# Properties predicted by machine learning for materials that may not exist

Mg4BeSe5 [P21] / ML-DFT (r2SCAN) / net spin moment 0.000 Bohr magnetons per atom
Mo1 O12 Pt2 Sr2 W1 [P312] / ML-DFT (r2SCAN) / predicted band gap volume deformation potential -0.07 eV
Co1 Zn3 Zr2 [P6₃/mmc] / ML-DFT (r2SCAN) / unscreened free-electron (Drude) plasma energy 3.03 eV
In1 K1 Lu4 Mo4 O20 [P2₁/c] / ML-DFT (r2SCAN) / density 6.03 g/cm^3
Na2 Pb2 Se6 U1 [C2/m] / ML-r2SCAN+rVV10 shifted to the HSE06 gap / refractive index in the long-wavelength limit 2.73
Br6 K1 Li1 Pu1 [P3̄1c] / ML-r2SCAN+rVV10 shifted to the HSE06 gap / optical absorption coefficient for vertical transitions at a wavelength of 589 nm 0.1 per μm
AlAs₀.₀₆₂₅Sb₀.₉₃₇₅/In₀.₂₅Al₀.₇₅As₀.₂₅Sb₀.₇₅ heterojunction (substrate: GaSb(001)) / ML-HSE06 + SOC / predicted band gap of AlAs₀.₀₆₂₅Sb₀.₉₃₇₅ 1.50 eV
Ca1 Mn1 O1 Se1 [P2₁/m] / ML-r2SCAN shifted to the HSE06 gap / photon energy at which the direct absorption coefficient reaches 10 μm⁻¹ 3.82 eV
Fe1 P1 Pd1 [Pnma] / ML-DFT (r2SCAN) / N(EF) including spin-orbit coupling 0.394 per eV per atom
Cl1 I1 O1 Pb2 [Cmme] / ML-r2SCAN+rVV10 / predicted Eg^dir 2.60 eV
Ge4 Pt3 Sn1 Sr2 [P4̄m2] / ML-DFT (r2SCAN) / imaginary part of the interband dielectric function at 1.25 eV 22.7
Al5SiP4 [Fmmm] / ML-r2SCAN+rVV10 / F_vib(100 K) 49.8 meV per atom
TlYS2 [Pmmn] / ML-r2SCAN+rVV10 / speed of sound (transverse waves) 2.11 km s⁻¹
triclinic HfZrO₄(001) [baddeleyite (001)]/tetragonal CaMoO₄(001) heterojunction / ML-r2SCAN+rVV10 with HSE06 band edges / barrier height for electrons going from CaMoO₄ to HfZrO₄ 1.25 eV
Ba2 O9 Ta3 [I23] / ML-DFT (r2SCAN) / largest gap in the phonon spectrum 43 cm⁻¹
Ca1 Hf1 Lu2 O6 [P2₁/c], at 300 K / ML-DFT (r2SCAN) / phonon frequency below which 90% of the heat is carried 188 cm⁻¹